Neural-network predictions for real and hypothetical materials (not calculations):

According to ML-r2SCAN meta-GGA, CoPd2Zn3 in No. 185 has a wavelength of the dip in R(λ) of 473 nm.
At the ML-r2SCAN meta-GGA level, RhMn2S4 in No. 227 shows a wavelength of the dip in R(λ) of 534 nm.
According to ML-r2SCAN meta-GGA, Zr3CuC in Cmcm has a wavelength of the dip in R(λ) of 421 nm.
According to ML-r2SCAN meta-GGA, Y2Ga3Ge in No. 225 has a wavelength of the dip in R(λ) of 442 nm.